Estimated by a model fitted to DFT

{"formula": "monoclinic HfO2", "sg": "#14", "case": "Al-for-Hf substitution next to Cu in an interstitial position", "xc": "ML-predicted HSE06", "remark": "shallow levels aren't counted", "transition level ε(+2/+1) measured from the VBM [eV]": 0.81}
{"formula": "3C-SiC", "sg": "#216", "case": "Al-for-Si substitution next to a Sc-for-C substitution", "xc": "ML-predicted HSE06", "binding energy for Al_Si^{0} + Sc_C^{+2} -> (Al_Si–Sc_C)^{+2} (energy cost of separating the pair) [eV]": 1.52}
{"formula": "alpha-Al2O3", "sg": "R-3c", "case": "Mo on Al's site next to interstitial Be", "xc": "ML-estimated HSE06", "binding energy for Mo_Al^{0} + Be_i^{+2} -> (Mo_Al–Be_i)^{+2} (energy cost of separating the pair) [eV]": 0.36}